Surrogate-model predictions for possibly hypothetical materials.

With ML-r2SCAN, we obtain for monoclinic Sr3In10Ru2Au9 [P2] a reflectance at a wavelength of 550 nm of 60.8 %. Calculations on cubic NaCs2AsF6 [Fm-3m] with ML-r2SCAN yield a r2SCAN band gap without spin-orbit coupling of 5.10 eV. Calculations on triclinic C6H5NO5Se [P-1] with ML-r2SCAN + spin-orbit coupling yield a spin-orbit-induced spin splitting in the valence band of 0.00 meV. With ML-r2SCAN, we obtain for Cs4LiBi2P [P212121] a max. longitudinal piezo voltage constant g of 49 mV m/N. With ML-r2SCAN and r2SCAN+rVV10, we obtain for Ge2SiO4 [P21/c] an ε_ion of 5.5. Calculations on tetragonal K5Rb10Na3F18 [I41/amd] with ML-r2SCAN yield an elastic tensor component C13 of 21 GPa. Calculations on tetragonal PtZn [P4/mmm] with ML-r2SCAN yield a TD derived from the average phonon frequency of 265 K. With ML-r2SCAN with HSE06's shift, we obtain for a-Hf0.61Sn0.23Bi0.08Ga0.08O1.92 (remark: a learned potential made the glass; this method failed a lab check) a RI at 633 nm of 2.091. Calculations on tetragonal Gd2Rh2Hg [P4/mbm] with ML-r2SCAN yield a width of the photon-energy range with hyperbolic dispersion of 0.000 eV. Calculations on Se2FeH6 [Fm-3m] with ML-r2SCAN+rVV10 yield an atomic volume of 11.8 A^3/atom. Calculations on tetragonal BaTi2Bi2 [I4/mmm] with ML-r2SCAN+rVV10 yield an imaginary permittivity ε″ at 633 nm of 12.2. Calculations on Re(0001) in contact with MoSi2(110) with ML-r2SCAN+rVV10 (remark: this method failed a lab check) yield an equilibrium wetting angle θeq of 55 degrees. Calculations on orthorhombic Pd5Be4P [Cmmm] with ML-r2SCAN yield a reflectance at a wavelength of 650 nm of 59.2 %. With ML-r2SCAN+U, we obtain for tetragonal MgCr2TiO6 [I422] a magnetization of 0.002 T. With ML-r2SCAN, we obtain for rhombohedral Ru5Ir4 [R-3m] a reflectance at a wavelength of 633 nm of 74.3 %. Calculations on orthorhombic BaRaAg2P2 [P21212] with ML-r2SCAN yield an index of refraction of 3.38.